All values below are estimates from a machine-learned model of what the named method would give, not calculations or measurements. Some random noise has been added.

Result for the Ni(111)/Hf-ended SrHfO3(101) (orthorhombic perovskite structure) boundary decorated with 6.8 atoms/nm² of O (remark: this method failed a lab check: a work of adhesion's change between two substrates), ML-r2SCAN+rVV10 level, impurity-modified work of separation: 1.11 J/m2.
The ML-r2SCAN result for the separation energy per unit area (after relaxation, impurity kept on the side that minimizes the energy) of the Bi(0001)-on-PtSi(111) (MnP structure) interface carrying 1.2e15 atoms/cm² of Cl (remark: not checked against measurements) is 0.7 J/m².
For reference, the ML-r2SCAN film-substrate work of separation (including relaxation, with the impurity remaining on the surface where it is more stable) for an interface holding H at 7.7 atoms per nm² between Cu(111) and Ta-ended TaN(0001) (tungsten carbide structure) (remark: not checked against measurements) is about 2.70 J/m².
The relaxed film-substrate work of separation for the Cu(111)/ZrN(110) (rock salt structure) interface with 6.8 P atoms per square nanometre (remark: not checked against measurements), according to ML-r2SCAN, is 1.8 J/m².
For a layer of TiAl(101) on a substrate of polar orthorhombic hafnia-type HfO2(110) with B impurities at 1.0e15 cm⁻² sandwiched between them (remark: this method failed a lab check: a work of adhesion's change between two substrates), the work of separation at the ML-r2SCAN+rVV10 level of theory is 1.7 J/m².
If ML-r2SCAN+rVV10 is used for Ru(0001)/lithium niobate-type LiTaO3(10-10) with an amount of C equivalent to 1/4 ML between film and substrate (remark: this method failed a lab check: a work of adhesion's change between two substrates), the resulting interfacial work of separation is 0.8 J/m2.
The entry for the TiN(001)/RuSi(110) (caesium chloride structure) junction incorporating Mg at 0.54 monolayer coverage (remark: not checked against measurements) records the ML-r2SCAN relaxed separation work (lower of the values for leaving the impurity on the film or on the substrate) as about 1.0 J/m².
Using ML-r2SCAN, we find that the film-substrate work of separation (including relaxation, with the impurity remaining on the surface where it is more stable) for Os(0001) in contact with B-ended NbB2(0001) (aluminium diboride structure) across an interface containing C at 3.4 atoms per nm² (remark: not checked against measurements) is 2.82 J/m2.
Here the relaxed interfacial work of separation for an interface holding C impurities at 1.2e15 cm⁻² between TiAl(101) and HfO2(110) (polar orthorhombic hafnia structure) (remark: not checked against measurements) is given by ML-r2SCAN as about 1.14 J/m2.
ML-r2SCAN+rVV10 film-substrate work of separation (including relaxation, with the impurity remaining on the surface where it is more stable) for Pd(111) on VB(111) (CrB structure) with a sheet density of 5.7e14 Mg atoms per cm² between them (remark: this method has passed no lab check, and failed one on pairs that react): 3.33 J/m2.
For TaN-ended ε-Fe2N-type Ta2N(11-21) coated with In(101), with O at 9.8 atoms per nm² at the boundary (remark: not checked against measurements), the work of separation (relaxed, with the impurity staying on whichever surface gives the lower energy) at the ML-r2SCAN level of theory is 0.4 J/m2.
According to ML-r2SCAN, the relaxed adhesion energy (work per area to split the interface, minimized over which surface keeps the impurity) for the interface between Mo(110) and Y2Si2O7(110) (thortveitite structure) containing P at an areal density of 10.1 nm^-2 (remark: not checked against measurements) equals 0.2 J/m².
In ML-r2SCAN, the relaxed work of separation (impurity left on the energetically preferred surface) associated with the Co(0001)/Ga2O3(100) (β-gallia structure) stack with 1.1e15 atoms/cm² of N between the layers (remark: not checked against measurements) is 0.1 J/m².
In the case of the Ag(111)/GeO2(101) (rutile structure) stack with 13.0 atoms/nm² of C between the layers (remark: this method failed a lab check: a work of adhesion's change between two substrates), the work of separation (relaxed separated slabs minus the joined interface, per unit area, with the impurity on its preferred side) from ML-r2SCAN+rVV10 is about 0.4 J/m2.
With the ML-r2SCAN+rVV10 functional, the interfacial work of separation for Al(111) deposited over 10.1 atoms of N per square nanometre on calcium hexaboride-type LaB6(111) (remark: this method has passed no lab check, and failed one on pairs that react) works out to 1.3 J/m².
